cubic KMgF₃(100)/orthorhombic AlInN₂(100) [wurtzite (11-20)] heterostructure | ML-r2SCAN+rVV10 with HSE06 band edges | conduction offset (film less substrate): 2.64 eV